These calculated values have been blurred a little, so none is exact

According to approximate HSE06, a nearest-neighbor pair of an Y atom occupying a Hf site and Ti substituting for Hf in HfZrO4 in Pc (an ordered alloy) has a fixed-charge binding energy (q = -1) of 0.32 eV.
At the approximate HSE06 level, N on O's site next to a vacancy of O in hafnon, HfSiO4 (remark: the host may rearrange around N_O–v_O(+7); N_O–v_O(+7) may not be converged; N_O(+5) may not be converged; the host may rearrange around N_O(+5)) shows a pair binding energy at total charge +7 of -1.81 eV.